Approximate values from a learned model for real and hypothetical materials:

[ML-r2SCAN] Pt5Sb5Ta3 (space group C2): ε_s = 22